crystal  space group  system  theory  remark  result
Li3FeSi2O7  P21  -  ML-HSE06 hybrid DFT  -  estimated E_gap 4.59 eV
monolayer WS2 on Nb2CS2  -  -  ML-r2SCAN+rVV10  -  unrelaxed work of adhesion 0.33 J/m2
Co16SiC4  C2/m  -  ML-r2SCAN meta-GGA  -  B0 232 GPa
beryllium zinc cobalt selenide BeZn2CoSe4  P2  diffusion of interstitial Co, ion charge: 2, path: the easiest  ML-HSE06 on a learned potential's paths  -  migration barrier 0.71 eV
A15 W  -  dilute Ag solute  ML-r2SCAN meta-GGA  -  dissolution energy from the elemental solute 2.36 eV
Ho2Ni13Ge8  P213  -  ML-r2SCAN meta-GGA  4f levels left out  estimated E_gap 0.00 eV
Sr2LaSbO6  Fm-3m  -  ML-r2SCAN meta-GGA  -  CBM effective mass 0.43 m₀
film of YP(100) [Fm-3m] on YScO3(001) [Pnma]  -  -  ML-r2SCAN+rVV10 with HSE06 band edges  this method failed a lab check  Ec − EF at the interface 3.25 eV
In0.6875Ga0.3125As0.5625Sb0.4375/Al0.5625Ga0.4375Sb heterostructure, (001) orientation, at the in-plane lattice constant of GaSb  -  -  ML-HSE06 with spin–orbit coupling  this method failed a lab check  VBO (In0.6875Ga0.3125As0.5625Sb0.4375 − Al0.5625Ga0.4375Sb) -0.01 eV
cesium mercury aluminum fluoride CsHgAlF6  P312  -  ML-r2SCAN meta-GGA  -  CBM effective mass 0.89 m₀
Sr5Nb3O12Cl  P63/m  -  ML-r2SCAN meta-GGA  -  electronic dielectric constant 3.25
2L-TaO2  -  -  ML-r2SCAN+rVV10  this method failed a lab check  work of separation 0.426 J/m2
titanium aluminum boride Ti3AlB4  Pmmn  (001) facet  an ML model of the study of adsorption in HSE06+D4 (starting from r2SCAN's structures)  -  adsorption energy of hydrogen from HSE06 with the D4 dispersion correction -0.89 eV
Cu2ZnSnSeS3  P1  point defect N_Se  ML-DD-RSH-CAM  further charges may be stable  (−/0) charge transition level above the VBM 0.99 eV
AcLaCr4Bi2N8O8  P21/c  -  ML-r2SCAN+U  -  CBM effective mass 4.3 m₀
Sr2RhGe2  C2/m  (001) surface  ML-r2SCAN+rVV10  -  E_vac − EF 2.53 eV